These calculated values have been blurred a little, so none is exact

approximate HSE gives the ($\mathrm{Ga_{Zn}}$–$\mathrm{Zn_{Ga}}$) defect complex in InGaZnO$_{4}$ [P2/m] (an ordered alloy) an association energy ($\mathrm{Ga_{Zn}}^{•}$ + $\mathrm{Zn_{Ga}}^{×}$ -> ($\mathrm{Ga_{Zn}}$–$\mathrm{Zn_{Ga}}$)$^{•}$, isolated defects minus complex) of 0.55 eV.
approximate HSE gives the ($\mathrm{P_{Si}}$–$\mathrm{Sc_{Si}}$) defect complex in 4H-SiC an association energy ($\mathrm{P_{Si}}^{•}$ + $\mathrm{Sc_{Si}}$′ -> ($\mathrm{P_{Si}}$–$\mathrm{Sc_{Si}}$)$^{×}$, isolated defects minus complex) of 0.26 eV.
approximate HSE predicts that the ($\mathrm{Li_{Zn}}$–$\mathrm{Sn_{Zn}}$) defect complex in ZnO (remark: a level of Li_Zn(0) may be missing; Li_Zn probably holds its hole too weakly here) has an association energy (neutral defects, isolated defects minus complex) of 3.42 eV.
approximate HSE gives the ($\mathrm{Ba_{Hf}}$–$\mathrm{V_{O}}$) defect complex in baddeleyite-type HfO$_{2}$ (remark: the host may rearrange around Ba_Hf–v_O(+2); a lower state of Ba_Hf–v_O(+2) may be missing; the host may rearrange around Ba_Hf(0)) an association energy ($\mathrm{Ba_{Hf}}^{×}$ + $\mathrm{V_{O}}^{••}$ -> ($\mathrm{Ba_{Hf}}$–$\mathrm{V_{O}}$)$^{••}$, isolated defects minus complex) of 1.36 eV.
approximate HSE predicts that In on Zn's site next to a vacancy of Se in zinc-blende ZnSe [F-43m] has an association energy (neutral defects, isolated defects minus complex) of 1.56 eV.
approximate HSE predicts that interstitial H next to interstitial H in tetragonal SrTiO3 [I4/mcm] (remark: sensitive to the host's soft mode; the perfect host can distort, which the reference lacks) has an association energy (E$_{F}$ at the CBM, isolated defects minus complex) of 0.09 eV.
approximate HSE gives the ($\mathrm{F_{O}}$–$\mathrm{P_{Ge}}$) defect complex in alpha-quartz GeO$_{2}$ an association energy ($\mathrm{F_{O}}^{•}$ + $\mathrm{P_{Ge}}^{•}$ -> ($\mathrm{F_{O}}$–$\mathrm{P_{Ge}}$)$^{••}$, isolated defects minus complex) of -0.36 eV.
approximate HSE gives Ge on Si's site next to O on N's site in beta-Si3N4 [P63/m] (remark: the host may rearrange around Ge_Si–O_N(-3); some electrons of Ge_Si–O_N(-3) may be the host's own; the host may rearrange around O_N(-1)) an association energy ($\mathrm{Ge_{Si}}$′′ + $\mathrm{O_{N}}$′ -> ($\mathrm{Ge_{Si}}$–$\mathrm{O_{N}}$)′′′, isolated defects minus complex) of 0.11 eV.
approximate HSE predicts that the ($\mathrm{N_{S}}$–$\mathrm{Re_{Mo}}$) defect complex in molybdenite (MoS$_{2}$) [P6$_{3}$/mmc] (remark: the donor level of Re_Mo is probably too deep) has an association energy (neutral defects, isolated defects minus complex) of 1.13 eV.
approximate HSE gives the ($\mathrm{V_{Te}}$–$\mathrm{H_{i}}$) defect complex in CdTe an association energy ($\mathrm{V_{Te}}^{×}$ + $\mathrm{H_{i}}^{•}$ -> ($\mathrm{V_{Te}}$–$\mathrm{H_{i}}$)$^{•}$, isolated defects minus complex) of 1.75 eV.
approximate HSE predicts that the ($\mathrm{Hf_{Zr}}$–$\mathrm{Nb_{Zr}}$) defect complex in monoclinic ZrO$_{2}$ [P2$_{1}$/c] has an association energy ($\mathrm{Hf_{Zr}}^{×}$ + $\mathrm{Nb_{Zr}}$′ -> ($\mathrm{Hf_{Zr}}$–$\mathrm{Nb_{Zr}}$)′, isolated defects minus complex) of -0.43 eV.
approximate HSE gives the ($\mathrm{F_{O}}$–$\mathrm{Y_{Sn}}$) defect complex in tetragonal SnO (remark: F_O–Y_Sn(0) has rearranged away from the named sites) an association energy ($\mathrm{F_{O}}^{•}$ + $\mathrm{Y_{Sn}}^{•}$ + 2 e⁻ -> ($\mathrm{F_{O}}$–$\mathrm{Y_{Sn}}$)$^{×}$, isolated defects minus complex) of 0.71 eV.